Values estimated by a neural network:

Zn2CaO3 (Imm2), interstitial O by ML-HSE06 hybrid DFT (remark: further charges may be stable) -> charge-state transition level (+/0) under the CBM 2.73 eV